Machine-learning estimates, not calculations

crystal & functional & remark & work of separation [J m⁻²] \\
\hline
ScSe(100)/W$_{2}$C(010) & ML-r2SCAN+rVV10 & - & 2.46 \\
ScRh$_{3}$(100)/BeTe(110) & ML-r2SCAN+rVV10 & this method failed a lab check: work of separation & 2.74 \\
MoO$_{3}$(100)/Gd$_{3}$NbO$_{7}$(010) & ML-r2SCAN+rVV10 & - & 1.4 \\
TiSi$_{2}$(010) [Cmcm]/YMg(110) & ML-r2SCAN+rVV10 & - & 2.85 \\
TiSi$_{2}$(010) [Cmcm]/BaSe$_{3}$(001) & ML-r2SCAN+rVV10 & this method failed a lab check: work of separation & 1.95 \\
LaOF(100)/BaSnO$_{3}$(110) & ML-r2SCAN+rVV10 & - & 1.77 \\
BaNbO$_{3}$(100)/ZrSi$_{2}$(001) & ML-r2SCAN+rVV10 & - & 1.63 \\
SrTiO$_{3}$(110)/Pb$_{2}$OClF(010) & ML-r2SCAN+rVV10 & - & 0.67 \\
P63mc AlN(0001)A on Fm-3m HfO2(111) & ML-r2SCAN+rVV10 & - & 2.64 \\
Fd-3m LaNi2(111) on F-43m ZrCoBi(100) & ML-r2SCAN+rVV10 & this method failed a lab check: work of separation & 2.13 \\
PtGe$_{2}$(010)/Zr$_{2}$Ni(211) & ML-r2SCAN+rVV10 & - & 3.38 \\
As(0001)/CuMnAs(001) & ML-r2SCAN+rVV10 & - & 1.39 \\
NdS$_{2}$(100)/LaSF(101) & ML-r2SCAN+rVV10 & - & 1.38 \\
TbHg(100)/Sr$_{2}$TiO$_{4}$(001) & ML-r2SCAN+rVV10 & this method failed a lab check: work of separation & 1.39 \\
Fm-3m LaTe(100) on Pm-3m Sc3InN(111) & ML-r2SCAN+rVV10 & - & 1.4 \\
Cd(0001) bonded to scheelite-type LiYF$_{4}$(112) & ML-r2SCAN+rVV10 & this method failed a lab check: a work of adhesion's change between two substrates & 0.32 \\
CuZn(110) bonded to TiSi-terminated Mn5Si3-type Ti$_{5}$Si$_{3}$(0001) & ML-r2SCAN+rVV10 & this method has passed no lab check, and failed one on pairs that react & 2.84 \\
In(001)/LaNi$_{2}$(100) & ML-r2SCAN+rVV10 & - & 2.34 \\
Ibam Ti6Ge5(011) on P63/mcm Sc5Ge3(10-11) & ML-r2SCAN+rVV10 & - & 2.73 \\
TiTc(110)/Cu(110) & ML-r2SCAN+rVV10 & - & 3.85 \\
HfB$_{12}$(111)/Te$_{4}$O$_{9}$(0001) & ML-r2SCAN+rVV10 & this method failed a lab check: work of separation & 2.31 \\
P63/mmc PtSb(10-10) on I4/m Nb5Se4(110) & ML-r2SCAN+rVV10 & - & 0.86 \\
Pm-3m TmTl(100) on P-3m1 Ho2O2Se(01-11) & ML-r2SCAN+rVV10 & this method failed a lab check: work of separation & 2.37 \\
Ti(10$\bar{1}$0)/Ta$_{2}$N(11$\bar{2}$$\bar{1}$) & ML-r2SCAN+rVV10 & - & 4.8 \\
PtAl(110)/tetragonal PbTiO$_{3}$(100) & ML-r2SCAN+rVV10 & this method failed a lab check: work of separation & 1.86 \\
ScSi(010)/TmNiSb(110) & ML-r2SCAN+rVV10 & this method failed a lab check: work of separation & 2.16 \\
CoSn(0001)/BaMg$_{2}$As$_{2}$(0001) & ML-r2SCAN+rVV10 & this method failed a lab check: work of separation & 1.48 \\
P-4m2 Si3Ge(210) [diamond structure (310)] on Cmcm InVO4(001) & ML-r2SCAN+rVV10 & - & 2.37 \\
Ce(111) on ZrO2(101) (tetragonal zirconia structure) & ML-r2SCAN+rVV10 & this method failed a lab check: a work of adhesion's change between two substrates & 1.72 \\
Ni(001) bonded to orthorhombic perovskite-type CaTiO$_{3}$(001) & ML-r2SCAN+rVV10 & this method failed a lab check: a work of adhesion's change between two substrates & 1.6 \\
P63/mmc MoTe2(0001) on Fd-3m C(110) & ML-r2SCAN+rVV10 & - & 0.45 \\
Ta$_{3}$B$_{2}$(100)/AlSb(110) & ML-r2SCAN+rVV10 & this method failed a lab check: work of separation & 2.68 \\